Estimates, from a fitted model

# ML-estimated formation enthalpy [eV per atom]
Sr2NdNbO6 is -3.3
Y5S3 [P6_3/mcm, No. 193] is -1.8
K5Hf2F13 is -3.6
Na2CaH4 is -0.41
LuGa is -0.67
CaAu2F8 is -2.0
In2Ni is -0.20
CoBi is 0.10
LaS0.3Se0.7Br is -2.3
Cs3AlN2 [Ia-3, No. 206] is -0.43
SmHgI4 is -1.1